Estimated by a model fitted to DFT

Within ML-estimated DFT-HSE06, a F interstitial next to a N interstitial in θ-alumina (remark: shallow levels aren't counted) is found to have a (0/−) level relative to the valence band maximum of 3.48 eV.

A N interstitial next to a N interstitial in α-quartz silica was studied in ML-estimated DFT-HSE06 (remark: shallow levels aren't counted), where its (0/2−) level relative to the valence band maximum equals 5.56 eV.

Within ML-predicted DFT-HSE06, C on B's site next to In on B's site in h-BN (P63/mmc) (remark: shallow levels aren't counted) is found to have a (−/2−) level relative to the valence band maximum of 5.52 eV.

Within surrogate DFT-HSE06, a Ga dopant on an Y site next to a Zn dopant on an Y site in cubic yttrium oxide (remark: shallow levels aren't counted) is found to have a (−/3−) level relative to the valence band maximum of 5.2 eV.

A Li dopant on an In site next to a H interstitial in bixbyite indium oxide was studied in surrogate DFT-HSE06 (remark: shallow levels aren't counted), where its (0/−) level relative to the valence band maximum equals 0.86 eV.

Within ML-predicted DFT-HSE06, a Na dopant on an In site next to a vacancy on the As sublattice in CuAu-I ordered InGaAs2 (P-4m2, #115) (an ordered alloy) (remark: shallow levels aren't counted) is found to have a (+/−) level relative to the valence band maximum of 0.08 eV.

Within estimated DFT-HSE06, Cu on Ga's site next to interstitial F in zinc-blende GaAs (F-43m) (remark: shallow levels aren't counted) is found to have a (2−/3−) level relative to the valence band maximum of 1.02 eV.

Cu on Hf's site next to N on O's site in monoclinic HfO2 (P21/c) was studied in surrogate DFT-HSE06 (remark: shallow levels aren't counted), where its (2+/+) level relative to the valence band maximum equals 1.8 eV.

An O dopant on a N site next to a Fe interstitial in wurtzite aluminum nitride (P63mc, #186) was studied in estimated DFT-HSE06 (remark: shallow levels aren't counted), where its (2+/+) level relative to the valence band maximum equals 2.47 eV.

Within ML-DFT-HSE06, a Na dopant on a Zr site next to a Cu interstitial in HZO (Pc, #7) (an ordered alloy) (remark: shallow levels aren't counted) is found to have a (+/0) level relative to the valence band maximum of 1.08 eV.

B on Cu's site next to interstitial vanadium (V, which isn't a vacancy) in Cu2O (Pn-3m) was studied in estimated DFT-HSE06 (remark: shallow levels aren't counted), where its (2+/+) level relative to the valence band maximum equals 0.83 eV.

A Cd dopant on a Si site next to an O dopant on a N site in β-silicon nitride (P63/m, #176) was studied in ML-predicted DFT-HSE06 (remark: shallow levels aren't counted), where its (0/−) level relative to the valence band maximum equals 0.87 eV.